Predictions of a model fitted to DFT for possibly hypothetical materials (not calculations):

Calculations on Os<sub>3</sub>RhTe<sub>8</sub> (R-3, rhombohedral) with ML-r2SCAN yield a Drude plasma frequency of 2.46 eV. Calculations on the Pb<sub>2</sub>Ni<sub>3</sub>Na<sub>2</sub>(001) surface (P-42c, tetragonal) with ML-r2SCAN yield a specific surface energy of 0.40 J m-2. Calculations on Br on Se's site in Rb3GePSe7 (P-1) with ML-r2SCAN+rVV10 with HSE06 band edges (remark: further charges may be stable) yield a (0/−1) charge transition level above the VBM of 1.32 eV. With ML-r2SCAN, we obtain for Sc2In3 (P4/m) a modulus of elasticity in shear of 40.3 GPa. With ML-r2SCANh, we obtain for PbPt<sub>31</sub>S<sub>32</sub> (Amm2, orthorhombic) a predicted band gap of 0.91 eV. Calculations on amorphous Ge16As9Si69S6 with ML-r2SCAN+rVV10 (remark: a learned potential made the glass) yield a ΔE<sub>form</sub> of 0.10 eV per atom. Calculations on Mg3MnCl8 (R-3m) with ML-r2SCAN+U+rVV10 yield an effective mass of electrons of 3.2 m0. With ML-PBEsol with spin–orbit coupling, we obtain for Pt<sub>3</sub>W (P-6m2, hexagonal) a bulk resistivity at room temperature of 21.6 μΩ·cm. Calculations on the Ta<sub>3</sub>Lu<sub>2</sub>Sr<sub>6</sub>TlO<sub>18</sub>(01-12) surface (P-3, trigonal) with ML-r2SCAN yield an ionization potential of 5.02 eV. With ML-r2SCAN, we obtain for amorphous SiO<sub>2</sub>/HfO<sub>2</sub> with a mixed-oxide dipole layer (50% Be, 50% Y) (remark: a learned potential made the glass; this method failed a lab check; the HfO2 is largely crystalline) a change in threshold voltage of -0.192 V. Calculations on BiAgCaS<sub>3</sub> (P2<sub>1</sub>/m, monoclinic) with ML-r2SCAN and r2SCAN+rVV10 yield a clamped-ion dielectric permittivity ε(∞) of 8.00. With ML-r2SCAN, we obtain for amorphous SiO<sub>2</sub>/HfO<sub>2</sub> with a mixed-oxide dipole layer (75% Tb, 25% W) (remark: a learned potential made the glass; this method failed a lab check; the HfO2 is largely crystalline) a change in threshold voltage of -0.287 V. Calculations on a MoY gate electrode on Al<sub>2</sub>O<sub>3</sub>, with 7 interfacial O atoms per nm² with ML-r2SCAN (remark: a learned potential made the glass; this method failed a lab check) yield a WF_eff of 3.18 eV. Calculations on ZnHf<sub>2</sub>CN (C2/m, monoclinic) with ML-PBEsol yield a bulk resistivity at room temperature of 27.4 μΩ·cm. Calculations on Ba3WO6 (R-3c) with ML-r2SCAN yield a modulus of elasticity in shear of 30.2 GPa. Calculations on the Cu<sub>3</sub>Pt<sub>2</sub>(0001) surface (R-3m, rhombohedral) with ML-r2SCAN+rVV10 yield a specific surface energy of 1.63 J m-2. Calculations on the SnTl<sub>2</sub>KS<sub>3</sub>(111) surface (C2/m, monoclinic) with ML-r2SCAN+rVV10 yield an ionization potential of 4.28 eV. Calculations on Br incorporated on the Se sublattice in Pd<sub>3</sub>Na<sub>2</sub>Se<sub>4</sub> (Fddd, orthorhombic) (optimal growth conditions for forming the defect) with ML-r2SCAN+rVV10 with HSE06 band edges (remark: further charges may be stable) yield a midgap formation energy of 1.41 eV. With ML-HSE06 with spin–orbit coupling, we obtain for the GaAsP (62.5% P)/In<sub>0.6875</sub>Ga<sub>0.3125</sub>As<sub>0.375</sub>P<sub>0.625</sub> interface, strained to InP (001) (remark: this method failed a lab check) a VBO (GaAs<sub>0.375</sub>P<sub>0.625</sub> relative to In<sub>0.6875</sub>Ga<sub>0.3125</sub>As<sub>0.375</sub>P<sub>0.625</sub>) of 0.26 eV. Calculations on a-As<sub>0.17</sub>Sb<sub>0.14</sub>Se<sub>0.55</sub>S<sub>0.14</sub> with ML-HSE06 (remark: a learned potential made the glass) yield a predicted E<sub>g</sub> (without band tails) of 2.02 eV. Calculations on Mg<sub>3</sub>P<sub>2</sub>(110) [Ia-3] grown on CdS(110) [F-43m] with ML-r2SCAN+rVV10 with HSE06 band edges yield a VBO (Mg<sub>3</sub>P<sub>2</sub> relative to CdS) of 0.58 eV. Calculations on Ca-terminated CaZrO<sub>3</sub>(010) (orthorhombic perovskite type) with a Nb(110) overlayer with ML-r2SCAN+rVV10 (remark: this method failed a lab check) yield an interface separation energy of 1.47 J m-2. With ML-r2SCAN, we obtain for RhPb2 on InAs(001) a specific interfacial energy of 0.52 J m-2. With ML-r2SCAN, we obtain for Cu<sub>2</sub>PdTe (I4/mmm, tetragonal) a bulk resistivity at room temperature of 39.2 μΩ·cm. With ML-r2SCAN+rVV10 with HSE06 band edges, we obtain for NiO(100) [Fm-3m] grown on C(110) [Fd-3m] a VBO (NiO relative to C) of 0.18 eV. Calculations on the ZnFe<sub>4</sub>Mn(010) surface (P2<sub>1</sub>/m, monoclinic) with ML-r2SCAN yield a specific surface energy of 2.03 J m-2. With ML-r2SCAN+rVV10, we obtain for amorphous W58Al42 oxide (remark: a learned potential made the glass) a mass per unit volume of 4.85 g cm⁻³. With ML-r2SCAN+U, we obtain for Ti4Ga3Rh9O24 (P2/m) a predicted band gap of 0.24 eV. With ML-r2SCAN+U, we obtain for V<sub>4</sub>HfCa<sub>6</sub>O<sub>13</sub> (P-1, triclinic) an effective mass of electrons of 4.7 m0. Calculations on TiB(210) (FeB type) with a Tl(0001) overlayer with ML-r2SCAN+rVV10 (remark: this method failed a lab check) yield an interface separation energy of 1.63 J m-2. With ML-HSE06, we obtain for amorphous Si39Mg26Al17Ta18 oxide (remark: a learned potential made the glass) a predicted E<sub>g</sub> (with band tails) of 5.23 eV. Calculations on 2L-CuTe<sub>2</sub>Br with ML-r2SCAN+rVV10 (remark: this method failed a lab check) yield a separation energy per unit area of 0.314 J m-2.